| formula | symmetry | case | functional | remark | result |
|---|---|---|---|---|---|
| amorphous Al0.81Si0.19OxNy (N/(N+O) = 0.28) | - | - | ML-DFT (r2SCAN) | a learned potential made the glass | dielectric constant κ (static) 8.6 |
| C12H17NOZn(101) surface | P-1 | - | ML-DFT (r2SCAN) | - | ionisation energy 5.15 eV |
| GeTa2O6 | P21/c | - | ML-r²SCAN, quasi-harmonic to first order | - | αV/3 at 300 K (r2SCAN) 4.3 ppm/K |
| magnesium gallium germanide Mg2Ga4Ge | I4/mmm | neutral magnesium vacancy, Mg-rich regime | ML-DFT (r2SCAN) | - | formation enthalpy 0.79 eV |
| NaBaInS3 | Pnma | - | ML-DFT (r2SCAN) | - | me* 0.38 m_e |
| ZrOs2 on O-terminated diamond(001) | - | - | ML-DFT (r2SCAN) | - | interface energy per unit area -3.44 J/m² |
| Na4GeS4 | P-421c | neutral S vacancy, S-rich | ML-HSE06+D3 | - | formation enthalpy 2.19 eV |
| amorphous Y0.47Mg0.35Sc0.12Si0.06O1.355 | - | - | ML-DFT (r2SCAN) | a learned potential made the glass | predicted band gap including tail states 3.95 eV |